Estimated by a model fitted to DFT

{"formula": "alpha-Al2O3", "sg": "R-3c, rhombohedral", "case": "complex formed by an O self-interstitial and K in an interstitial position (O_i–K_i)", "xc": "ML-estimated HSE06 hybrid DFT", "remark": "shallow levels aren't counted", "(2+/+) defect level above the top of the valence band [eV]": 0.77}
{"formula": "BAs", "sg": "F-43m", "case": "Nb migration by the vacancy mechanism, zinc-blende, on B's site, paired with a vacancy of B, charge 0", "xc": "ML-predicted HSE06 hybrid DFT", "migration barrier [eV]": 4.1}
{"formula": "4H-CSi", "case": "complex formed by a C-site vacancy and P substituting for C (V_C–P_C)", "xc": "surrogate HSE06 hybrid DFT", "E_bind ((P_C-V_C)^• from P_C^• + V_C^×, energy cost of separating the pair) [eV]": 0.73}
{"formula": "monoclinic O2Zr", "case": "complex formed by Ta substituting for Zr and Ta substituting for Zr (Ta_Zr–Ta_Zr)", "xc": "estimated HSE06 hybrid DFT", "E_bind ((Ta_Zr-Ta_Zr)^× from Ta_Zr^× + Ta_Zr^×, energy cost of separating the pair) [eV]": 0.16}
{"formula": "baddeleyite-type HfO2", "case": "complex formed by Mn in an interstitial position and N substituting for O (Mn_i–N_O)", "xc": "ML-predicted HSE06 hybrid DFT", "remark": "shallow levels aren't counted", "(4+/3+) defect level above the top of the valence band [eV]": 1.26}
{"formula": "h-BN", "sg": "P63/mmc", "case": "B on N's site next to Ge on B's site", "xc": "ML-estimated HSE06 hybrid DFT", "E_bind (neutral defects, energy cost of separating the pair) [eV]": 2.73}
{"formula": "diamond cubic Si", "sg": "Fd-3m", "case": "interstitial Be next to interstitial Ni", "xc": "surrogate HSE06 hybrid DFT", "E_bind ((Be_i-Ni_i)^× from Be_i^× + Ni_i^×, energy cost of separating the pair) [eV]": 0.41}
{"formula": "fluorite CeO2", "case": "complex formed by Zr substituting for Ce and Ga substituting for O (Zr_Ce–Ga_O)", "xc": "surrogate HSE06 hybrid DFT", "remark": "shallow levels aren't counted", "(0/-) defect level above the top of the valence band [eV]": 2.6}
{"formula": "AsGa", "case": "complex formed by Cu substituting for Ga and Ba substituting for Ga (Cu_Ga–Ba_Ga)", "xc": "ML-estimated HSE06 hybrid DFT", "E_bind (neutral defects, energy cost of separating the pair) [eV]": 0.74}
{"formula": "sphalerite (SZn)", "case": "complex formed by La substituting for Zn and Ge substituting for Zn (La_Zn–Ge_Zn)", "xc": "surrogate HSE06 hybrid DFT", "E_bind ((Ge_Zn-La_Zn)^••• from Ge_Zn^•• + La_Zn^•, energy cost of separating the pair) [eV]": -0.62}
{"formula": "MgO", "sg": "Fm-3m", "case": "I on O's site next to P on O's site", "xc": "ML-predicted HSE06 hybrid DFT", "E_bind (Fermi level at the valence band maximum, energy cost of separating the pair) [eV]": -1.4}
{"formula": "beta-N4Si3", "case": "complex formed by a N-site vacancy and Ca substituting for Si (V_N–Ca_Si)", "xc": "ML-estimated HSE06 hybrid DFT", "E_bind ((Ca_Si-V_N)′′ from Ca_Si′′ + V_N^×, energy cost of separating the pair) [eV]": 2.31}
{"formula": "beta-Ga2O3", "sg": "C2/m", "case": "Ca on Ga's site next to a vacancy of O", "xc": "estimated HSE06 hybrid DFT", "E_bind ((Ca_Ga-V_O)′ from Ca_Ga′ + V_O^×, energy cost of separating the pair) [eV]": 0.31}
{"formula": "bixbyite O3Sc2", "sg": "Ia-3, cubic", "case": "migration of the B interstitial, singly positive", "xc": "ML-HSE06 hybrid DFT", "migration barrier [eV]": 1.54}
{"formula": "wurtzite AlN", "sg": "P63mc", "case": "P on N's site next to Zn on Al's site", "xc": "ML-estimated HSE06 hybrid DFT", "E_bind ((P_N-Zn_Al)′ from P_N^× + Zn_Al′, energy cost of separating the pair) [eV]": 0.23}
{"formula": "GaN", "case": "complex formed by B substituting for Ga and B substituting for Ga (B_Ga–B_Ga)", "xc": "ML-estimated HSE06 hybrid DFT", "E_bind ((B_Ga-B_Ga)^× from B_Ga^× + B_Ga^×, energy cost of separating the pair) [eV]": -0.05}
{"formula": "alpha-quartz SiO2", "sg": "P3221", "case": "C on O's site next to P on O's site", "xc": "ML-HSE06 hybrid DFT", "E_bind ((C_O-P_O)^× from C_O^× + P_O^×, energy cost of separating the pair) [eV]": 3.02}
{"formula": "rhombohedral AlLaO3", "sg": "R-3c, rhombohedral", "case": "complex formed by W substituting for Al and Ta substituting for Al (W_Al–Ta_Al)", "xc": "ML-HSE06 hybrid DFT", "E_bind (neutral defects, energy cost of separating the pair) [eV]": 0.69}
{"formula": "2H-S2W", "case": "complex formed by Mg substituting for W and Ga substituting for W (Mg_W–Ga_W)", "xc": "surrogate HSE06 hybrid DFT", "remark": "shallow levels aren't counted", "(-/2-) defect level above the top of the valence band [eV]": 0.61}
{"formula": "hexagonal La2O3", "sg": "P-3m1, trigonal", "case": "complex formed by As substituting for La and Al substituting for La (As_La–Al_La)", "xc": "estimated HSE06 hybrid DFT", "remark": "shallow levels aren't counted", "(2-/4-) defect level above the top of the valence band [eV]": 4.44}
{"formula": "anatase O2Ti", "sg": "I41/amd, tetragonal", "case": "complex formed by Te substituting for O and Li substituting for Ti (Te_O–Li_Ti)", "xc": "ML-estimated HSE06 hybrid DFT", "remark": "shallow levels aren't counted", "(3+/+) defect level above the top of the valence band [eV]": 2.12}
{"formula": "cubic diamond (C)", "case": "complex formed by F in an interstitial position and a C self-interstitial (F_i–C_i)", "xc": "ML-HSE06 hybrid DFT", "remark": "shallow levels aren't counted", "(0/-) defect level above the top of the valence band [eV]": 2.34}
{"formula": "monoclinic HfO4Zr", "sg": "Pc, monoclinic", "case": "complex formed by Ti substituting for Hf and Sb substituting for Zr (Ti_Hf–Sb_Zr), alloy in an ordered configuration", "xc": "ML-estimated HSE06 hybrid DFT", "E_bind ((Sb_Zr-Ti_Hf)^× from Sb_Zr^• + Ti_Hf′, energy cost of separating the pair) [eV]": 0.29}
{"formula": "bulk 2H-Se2W", "sg": "P63/mmc, hexagonal", "case": "migration of the Zr interstitial, singly positive", "xc": "ML-predicted HSE06 hybrid DFT", "migration barrier [eV]": 1.83}
{"formula": "rutile O2Sn", "sg": "P42/mnm, tetragonal", "case": "migration of the Si interstitial, net charge 0", "xc": "ML-estimated r2SCAN meta-GGA", "migration barrier [eV]": 0.93}
{"formula": "sinoite (N2OSi2)", "case": "complex formed by K in an interstitial position and antisite N on the O sublattice (K_i–N_O)", "xc": "surrogate HSE06 hybrid DFT", "remark": "shallow levels aren't counted", "(+/0) defect level above the top of the valence band [eV]": 1.18}
{"formula": "SeZn", "case": "migration of the Br interstitial, singly negative", "xc": "ML-estimated HSE06 hybrid DFT", "migration barrier [eV]": 0.75}
{"formula": "AlAs", "case": "migration of the Mo interstitial, net charge 0", "xc": "ML-predicted r2SCAN meta-GGA", "migration barrier [eV]": 1.51}
{"formula": "tetragonal SrTiO3", "sg": "I4/mcm", "case": "In on Ti's site next to Ta on Ti's site", "xc": "surrogate HSE06 hybrid DFT", "E_bind ((In_Ti-Ta_Ti)^× from In_Ti′ + Ta_Ti^•, energy cost of separating the pair) [eV]": -0.08}
{"formula": "Ge", "sg": "Fd-3m", "case": "F migration by the interstitial mechanism, diamond-cubic, charge +1", "xc": "ML-estimated r2SCAN meta-GGA", "migration barrier [eV]": 1.15}
{"formula": "zircon-type O4SiZr", "case": "complex formed by Ti substituting for Zr and Li substituting for Si (Ti_Zr–Li_Si)", "xc": "estimated HSE06 hybrid DFT", "remark": "shallow levels aren't counted", "(2+/+) defect level above the top of the valence band [eV]": 0.11}
{"formula": "OZn", "case": "complex formed by Cl in an interstitial position and S substituting for O (Cl_i–S_O)", "xc": "ML-predicted HSE06 hybrid DFT", "E_bind ((S_O-Cl_i)^• from S_O^× + Cl_i^•, energy cost of separating the pair) [eV]": 0.07}